Estimated by a model fitted to DFT

When substitutional Ca on the Hf sublattice next to substitutional Se on the O sublattice in polar orthorhombic HfO2 is calculated with ML-estimated HSE06 (remark: shallow levels aren't counted), the +4/+2 charge-state transition energy above the VBM is 1.16 eV.
We ran ML-estimated HSE06 on P at a site normally held by O in the first coordination shell of N occupying one O site in beta-Ga2O3 (remark: shallow levels aren't counted) and found that its +4/+2 ionization level above the VBM is 1.83 eV.
When hafnium substituting for gallium next to an extra, interstitial iron atom in wurtzite GaN is calculated with ML-estimated HSE06 (remark: shallow levels aren't counted), the ε(+2/+1) referenced to the valence band edge is 2.04 eV.
When a nearest-neighbor pair of yttrium on the zirconium site and a barium atom occupying a zirconium site in monoclinic ZrO2 is calculated with ML-estimated HSE06 (remark: shallow levels aren't counted), the +1/0 thermodynamic level (from VBM) is 0.48 eV.
When a vacancy of Ge next to interstitial Na in zinc-blende SiGe [F-43m] (an ordered alloy) is calculated with surrogate HSE06 (remark: shallow levels aren't counted), the transition level above valence band (0/-1) is 0.35 eV.
We ran surrogate HSE06 on the Si_Al-W_Al complex in sapphire (Al2O3) (remark: shallow levels aren't counted) and found that its location of ε(+4/+3) above the valence band edge is 2 eV.